Compound & Symmetry & Method & Electronic permittivity by r2SCAN \\
\hline
KLi$_2$YMgSeS$_3$ & P1, #1 & ML-r²SCAN & 4.3 \\